Estimates, from a fitted model

ML-estimated bandgap [eV]
EuBi2Br0.97Cl0.03O4 2.01
Al0.77Y0.23N 4.40
Ba1.564Hg0.2H2.529Br 2.89
CsZr0.31W1.69O6 3.45
ordered Te0.5Se1.5W 1.43
Ti0.2Pt0.8Se2 (P-3m1) 0.57
Cu0.3168Ag0.0032Bi2Se3 0.66
monoclinic Na4Sn2Te5 (P21/c) 1.24
Zn3SO6 5.12
Li2NiSnS4 1.46
Cs0.05K0.95YTe3O8 (R-3) 3.58
Ca0.02Eu1.98H3Cl 1.93
CdBi0.99Sm0.01ClO2 3.08
Mg2.2Ca0.8Sb2 1.13
Ag0.99Cu0.01AlGeSe4 2.20
BiOCl0.88I0.12 2.65
CeClBrBiO8 3.28
Li2Ga2GeSe6 2.61
Cs2MgBr0.2Cl3.8 7.20
Gd2TiNiO6 2.68
LiCa2Ta3O10 4.20
KTmW2O8 4.30
Cs0.3Ga1.7S2.8 3.41
Nb0.15Si0.85O2 3.14
NaInGe3Se8 2.22
Rb2ZrCuS4 2.22
Rb3OH 2.98
RuSeO 1.18
Ge(SO3)2 5.79
La0.33Ho0.67H3 2.23
Li0.15Tl0.35GePb1.75S4 1.93
Sm0.6Gd1.4SO2 4.41